Estimated by a model fitted to DFT

compound	functional	remark	work of separation [J/m²]
NiGe (001) deposited on YZn (100)	ML-estimated r2SCAN+rVV10	-	3.04
CoB (210) deposited on KO (110)	ML-estimated r2SCAN+rVV10	this method failed a lab check: work of separation	1.14
V3Ge (100) deposited on BaSnF6 (10-10)	ML-estimated r2SCAN+rVV10	this method failed a lab check: work of separation	1.07
Be (0001) deposited on Ag3AsS4 (010)	ML-estimated r2SCAN+rVV10	this method failed a lab check: work of separation	1.46